According to ML-r²SCAN+rVV10, KAuUSeS2 (P-1) has an electron effective mass along c of 5.3 m_e. According to ML-r²SCAN+rVV10, Fr3Hg2Cl7 (I4/mmm) has an electron effective mass along c of 0.89 m_e.